Surrogate-model predictions

{"formula": "Pnma PdSi(101)/P6₂22 NbGe₂(10-11) interface", "xc": "ML-estimated r2SCAN+rVV10", "work of separation [J m⁻²]": 2.37}
{"formula": "I4₁/amd Sn(100)/Fm-3m SnTe(100) interface", "xc": "ML-estimated r2SCAN+rVV10", "remark": "this method failed a lab check: work of separation", "work of separation [J m⁻²]": 0.64}
{"formula": "P4₂/mnm TaO₂(101)/P6₃/mmc Pt₂B(0001) interface", "xc": "ML-estimated r2SCAN+rVV10", "work of separation [J m⁻²]": 2.56}
{"formula": "Pnma Co₂Si(101)/Pnma PtSi(101) interface", "xc": "ML-estimated r2SCAN+rVV10", "work of separation [J m⁻²]": 4.17}